Values estimated by a neural network for known or invented materials (not simulated directly)

| formula | symmetry | system | theory | defect formation energy [eV] |
|---|---|---|---|---|
| NdZn₃Ta₄O₁₂ | Im3̄ | neutral point defect V_O, oxygen-rich environment | ML-r²SCAN | 5.6 |
| Fe2Sc4O9 | P-3c1 | neutral Fe vacancy, Fe-rich | ML-r²SCAN | 7.2 |
| ScZrFeIr | F4̄3m | neutral point defect V_Fe, iron-rich environment | ML-r²SCAN | 0.2 |
| Ca₃CrO₅ | P4/nmm | neutral point defect V_Ca, calcium-rich environment | ML-r²SCAN+U | 6.2 |